Formula; Symmetry; Method; Estimated energy gap [eV]
Mg8Hg16Pb7GeS32; I-42m; ML-HSEsol; 1.3